BaTiGa (P63/mmc), (0001) slab / ML-r2SCAN / work function 2.1 eV
single-layer WSSe (Se side down) on an Al(110) electrode / ML-r²SCAN+rVV10 with HSE06 band edges (remark: this method failed a lab check) / n-type Schottky barrier 0.7 eV
amorphous 67Y2O3-20Sc2O3-13B2O3 (mol%) / ML-r²SCAN with HSE06's shift (remark: a learned potential made the glass; this method failed a lab check) / estimated Tauc optical gap 5.5 eV
amorphous Sb30Ge7Se35S28 / ML-r²SCAN+D3 (remark: a learned potential made the glass) / formation energy -0.2 eV atom⁻¹
Pt2Sn3 on In2AsP(110) / ML-r2SCAN / interface energy per unit area 0.7 J m⁻²
BeIn4Se7 (C2) / ML-r²SCAN+rVV10 / electron band mass 0.17 mₑ
Li2Y2FeS5 (P21/m) / ML-r2SCAN / estimated energy gap 0.6 eV
Ba8SeS3I6Cl2 (P-3m1) / ML-r²SCAN+rVV10 / estimated energy gap 3.1 eV
fcc Rh, dilute limit of Cu doping / ML-r2SCAN / dissolution energy from the elemental solute 0.3 eV
Er12Mg2Ni2SbI21 (P1) / ML-r²SCAN+rVV10 / hole mass 2.6 mₑ
monolayer MoSi2N4 on IrO2(110) / ML-r²SCAN+rVV10 with HSE06 band edges (remark: this method failed a lab check) / n-type Schottky barrier 1.6 eV
TiCuSi (Pnma), (010) slab / ML-r²SCAN+rVV10 / work function 4.5 eV